Read every value below as a machine-learned estimate of what the stated method would give, not as a calculation or measurement. Some random noise has been added.

If estimated HSE is used for the complex formed by a Cu interstitial defect and a substitutional Sb impurity at the Ge site in zinc-blende SiGe (alloy in an ordered configuration), the resulting pairing energy (positive if bound) for neutral defects is 0.2 eV.
Note that the estimated r²SCAN+rVV10 film-substrate work of separation (including relaxation, with the impurity remaining on the surface where it is more stable) for tetragonal zirconia-type ZrO2 (001) covered first with O at 2/3 monolayer coverage and then with Co (0001) (remark: this method failed a lab check: a work of adhesion's change between two substrates) is 0.2 J/m^2.
Density functional theory with estimated HSE puts the incremental interstitial binding energy for interstitial Li bound to a vacant site bordered by one Mg in substitutional positions in Si-I (remark: all defects neutral) at about 1.5 eV.
Question: For the Ca (111)/C-terminated WC (0001) interface after the addition of Cl at 1.14 monolayer coverage (remark: this method has passed no lab check, and failed one on pairs that react), what is the film-substrate work of separation (including relaxation, with the impurity remaining on the surface where it is more stable) in estimated r²SCAN+rVV10? Answer: 3.9 J/m^2.
System: a single Te atom replacing Si at the ScPd2Ga/Si (001) interface (remark: an idealized interface); functional: estimated r²SCAN; segregation energy per atom (most stable interface position minus a position inside the semiconductor): about -1.90 eV.
Within the estimated r²SCAN approximation, the segregation energy (final minus initial energy as the dopant leaves the semiconductor interior for the best interface site) for substitutional Bi on the Si site at the boundary between SiGe (110) and a film of Re (remark: an idealized interface) takes the value -1.5 eV.
Q: What is the estimated HSE binding energy (neutral pair from neutral constituents, isolated defects minus complex) for a defect pair of Sb at the O position and a W interstitial in tetragonal germania? A: 0.91 eV.
The estimated r²SCAN+rVV10 value of the relaxed separation work (lower of the values for leaving the impurity on the film or on the substrate) for an interface holding 0.85 ML of S between Ru (0001) and quartz-type GeO2 (0001) (remark: this method failed a lab check: a work of adhesion's change between two substrates) is about 1.57 J/m^2.
Within estimated HSE, the pair binding energy for neutral pair from neutral constituents (positive = bound) for the Li-Cr pair (Li_C–Cr_i) in C (carbon) (Fd-3m, no. 227) comes to 8.7 eV.
Checked the estimated r²SCAN energy of segregation (dopant at the optimal interface site minus dopant in the semiconductor) for Ag at an interstitial site at the plane of contact between La4Rh3 (relaxed from COD 1541074) and Si (111) (remark: an idealized interface) and got about -2.1 eV.
Estimated relaxed work of separation for Li (110) deposited over H at 1 monolayer coverage on TaN-terminated Ta2N (-12-11) (remark: this method has passed no lab check, and failed one on pairs that react) (estimated r²SCAN+rVV10): 1.9 J/m^2.
At the estimated HSE level, the trap binding energy (last interstitial only, all species neutral, positive if trapped) for a vacancy whose nearest neighbours include four Al in α-Ge after capturing Pd at an interstitial site is about 3.2 eV.
The E$_{b}$ (energy released on pairing) for neutral defects that estimated HSE assigns to the (Sc$_\text{i}$ + Si$_\text{S}$) complex in 2H-MoS$_{2}$ is 1.9 eV.
Estimated HSE predicts the association energy (energy released on pairing) for neutral defects for interstitial C next to interstitial Ni in diamond cubic Si (Fd-3m) to be 1.3 eV.
Q: What is the estimated HSE cumulative binding energy for a dopant-vacancy complex of composition Mg2AlV in Ge (germanium) (remark: all defects neutral)? A: 2.8 eV.
Modelling a scandium interstitial next to an oxygen interstitial in cubic scandium(III) oxide with estimated HSE, one finds that the Eb for neutral pair from neutral constituents (energy cost of separating the pair) is 6.0 eV.
For a single Cl interstitial at the plane of contact between WNi4 and Si (001) (remark: an idealized interface), we find the estimated r²SCAN segregation energy (energy change on moving the dopant from inside the semiconductor to its most stable interface site) to be -3.83 eV.
Estimated r²SCAN | an overlayer of Pt (111) on tetragonal zirconia-type HfO2 (101) with Zr impurities at 1.3e15 cm⁻² at the buried interface (remark: not checked against measurements) | work of separation (relaxed separated slabs minus the joined interface, per unit area, with the impurity on its preferred side) | 0.5 J/m^2
